# Properties predicted by machine learning for possibly hypothetical materials

LiAuTiO4 (Imma, #74), (211) slab by ML-DFT (r2SCAN) → valence band maximum below the vacuum level 6.35 eV
KNpTiO5 (C2/c, #15), (111) slab by ML-DFT (r2SCAN) → valence band maximum below the vacuum level 4.46 eV
BWO (Aea2, #41), (010) slab by ML-DFT (r2SCAN) → valence band maximum below the vacuum level 6.73 eV
magnesium antimonide (P42/nmc, #137), (201) slab by ML-r2SCAN+rVV10 → valence band maximum below the vacuum level 4.58 eV
MgIn2GeN4 (Pmn21, #31), (010) slab by ML-DFT (r2SCAN) → valence band maximum below the vacuum level 5.15 eV
BaGa4O7 (C2/c, #15), (111) slab by ML-DFT (r2SCAN) → valence band maximum below the vacuum level 5.84 eV
H2LaO3 (P212121, #19), (100) slab by ML-DFT (r2SCAN) → valence band maximum below the vacuum level 5.61 eV
Ag2(O2)F2 (P21/m, #11), (001) slab by ML-r2SCAN+rVV10 → valence band maximum below the vacuum level 5.71 eV
AgTaWO6 (P-31c, #163), (0001) slab by ML-DFT (r2SCAN) → valence band maximum below the vacuum level 5.87 eV
NaYTe2 (R-3m, #166), (10-14) slab by ML-r2SCAN+rVV10 → valence band maximum below the vacuum level 5.05 eV
Ca3MgO4 (Cmmm, #65), (131) slab by ML-DFT (r2SCAN) → valence band maximum below the vacuum level 4.32 eV
DyHo3Bi12Se18O6 (P-3, #147), (11-20) slab by ML-DFT (r2SCAN) (remark: 4f levels left out) → valence band maximum below the vacuum level 5.20 eV
CuIn2S3I (Cm, #8), (010) slab by ML-DFT (r2SCAN) → valence band maximum below the vacuum level 5.48 eV
Cs4Ca3I10 (I4/mmm), (001) surface by ML-r2SCAN+rVV10 → valence band maximum below the vacuum level 5.88 eV
Cs2KScH6 (P21, #4), (001) slab by ML-DFT (r2SCAN) → valence band maximum below the vacuum level 3.83 eV
beryllium nitride (Ia-3, #206), (111) slab by ML-DFT (r2SCAN) → valence band maximum below the vacuum level 4.66 eV